Provenance: each value below was estimated by a machine-learned model emulating the named method, and none was calculated or measured. Some random noise has been added.

The ML-predicted HSE06 functional places the binding energy (neutral pair relative to its separate neutral parts, positive if bound) for a complex of P at a site normally held by Mo and the Zr-on-Te substitution at nearest-neighbour separation in monolayer MoTe2 at 3.3 eV.
The ML-predicted r2SCAN functional places the interfacial work of separation (both surfaces relaxed, impurity retained by the one that binds it more strongly) for the Bi(0001)/Ta-ended aluminium diboride-type TaB2(0001) interface with a sheet density of 9.7e14 F atoms per cm² (remark: not checked against measurements) at about 0.19 J/m².
With the ML-predicted r2SCAN functional, the work of adhesion (energy per area to part the interface into relaxed surfaces, leaving the impurity where the energy is lower) for the Pb(111)/HfGeO4(112) (scheelite structure) interface with Mn at an areal density of 3.9 nm^-2 (remark: not checked against measurements) works out to 0.8 J/m².
For the neutral-pair binding energy for the 1NN complex of W on the Al sublattice with Si on the O sublattice in α-Al2O3, the ML-predicted HSE06 value is 1.9 eV.
Applied to an interface holding 1.2e15 atoms/cm² of F between Bi(0001) and rhombohedral oxyfluoride-type YOF(0001) (remark: this method failed a lab check: a work of adhesion's change between two substrates), ML-predicted r2SCAN+rVV10 gives the work of separation after relaxation as 0.4 J/m².
Within ML-predicted HSE06, the defect-pair binding energy for the N_S substitutional defect and a single Na adatom in adjacent positions in the monolayer MoS2 lattice (remark: all defects neutral) comes to 2.83 eV.
Applied to silicon containing Y on the Si sublattice and F occupying one Si site as nearest neighbours (remark: all defects neutral), ML-predicted HSE06 gives the pair binding energy as 4.09 eV.
Next is a pair of adjacent defects in germanium comprising substitutional Mg on the Ge site and the Ag_i defect, where ML-predicted HSE06 puts the pair stabilization energy (energy saved by combining two neutral defects into a neutral complex) at 2.3 eV.
